Estimates, from a fitted model

For each compound: ML-estimated dielectric constant; ML-estimated atomic volume [Å³]
TaTiBiO6: 106 12.9
NdIO: 12.2 25
CoTbP2O8: 8.5 11.9
NbTiSmO6: 33.5 12.5
PrTiAgS4: 31.2 21
InTmO3: 12.1 13.7
Sn3Al2Na2O9: 11.0 11.7
Sr2ErTaO6: 24.3 14.0